Formula  Symmetry  Method  Remark  Result
a-Te-Se-As (30 at.% Se and 20 at.% As, balance Te)  -  ML-r2SCAN  a learned potential made the glass  static relative permittivity 23
Mg₉Ni₂Gd₃  Immm, #71  ML-r2SCAN  -  bulk elastic modulus 48 GPa